Estimates, from a fitted model

For each compound: ML-estimated bulk modulus B [GPa]; ML-estimated heat of formation [eV/atom]; ML-estimated thermal conductivity [W/(m K)]; ML-estimated atomic volume [Å³]
Hf-Mo-Fe compound HfMoFe 180, -0.20, 16.7, 15.92
indium lanthanum titanium telluride (In$_{0.539}$La$_{0.45}$Ti$_{2.55}$Te$_{4}$) 56, -0.90, 0.82, 25.4
Pr-Co-Sn compound PrCoSn (P-62m) 80, -0.55, 1.96, 21.8
tungsten palladium nitride (W$_{3}$Pd$_{2}$N) 350, -0.17, 18.7, 13.29
Al0.89Ga1.7As0.3 64, -0.09, 29.5, 18.85
barium zinc sulfide (BaZn$_{3}$S$_{4}$) 57, -1.37, 1.62, 22.0
scandium germanide (ScGe$_{3}$) (Pm-3m) 80, -0.46, 31.6, 17.94
Ba3Y4O9 110, -3.56, 1.93, 16.89
lithium nickel oxide (Li$_{0.13}$Ni$_{0.87}$O) 170, -1.36, 11.1, 9.06
Zr$_{6}$AlSiN$_{4}$ 190, -1.53, 8.0, 14.40
iron nickel phosphide (Fe$_{1.95}$Ni$_{1.05}$P) 180, -0.41, 7.7, 11.39
YBMo 140, -0.35, 20.0, 16.40
R-3m InCoCdO4 180, -1.56, 6.2, 12.10
BaY$_{7}$Cr$_{3}$IO$_{20}$ 150, -3.15, 1.92, 13.01
sodium zinc hydride (Na$_{2}$ZnH$_{4}$) 20, -0.22, 2.46, 13.06
Li0.75Ti0.25N 72, -0.86, 6.2, 10.18